Properties predicted by machine learning for possibly hypothetical materials.

1. Ga3InAl8Sb12 in I-42d: ML-r²SCAN+rVV10 isotope-pure κ_ph at T = 300 K, averaged over directions (BTE, r2SCAN) 24.9 W/m-K
2. Ti2HgCaO6 in Cmcm: ML-r²SCAN optical dielectric constant 6.16
3. RuNiLaRaO6 (110) surface in I-4, from the bulk band edges: ML-r²SCAN VBM depth below vacuum 4.51 eV
4. In0.375Ga0.625As0.125Sb0.875/In0.625Al0.375As0.6875Sb0.3125 heterojunction, coherently strained to (001)-oriented InAs: ML-HSE06 + spin-orbit coupling (remark: this method failed a lab check) valence band offset ΔE_v (positive if lower in the second layer) 0.55 eV